{"formula": "BS3Sm", "sg": "Pna21", "xc": "ML-r2SCAN", "hole mass (along c) [m_e]": 2.4}
{"formula": "GeRbSe4Sm", "sg": "P212121", "xc": "ML-r2SCAN+rVV10", "hole mass (along c) [m_e]": 6}
{"formula": "KVO3·H2O", "sg": "Pna21", "xc": "ML-r2SCAN", "hole mass (along c) [m_e]": 15}
{"formula": "AgGaI4", "sg": "I-4", "xc": "ML-r2SCAN+rVV10", "hole mass (along c) [m_e]": 1.4}
{"formula": "potassium lutetium double phosphate", "sg": "P-3", "xc": "ML-r2SCAN", "hole mass (along c) [m_e]": 8}
{"formula": "C5H5BF3NO", "sg": "P-1", "xc": "ML-r2SCAN", "hole mass (along c) [m_e]": 2.8}
{"formula": "Al3F12Sc", "sg": "P63/m", "xc": "ML-r2SCAN", "hole mass (along c) [m_e]": 9}
{"formula": "indium arsenate", "sg": "I41/amd", "xc": "ML-r2SCAN", "hole mass (along c) [m_e]": 5}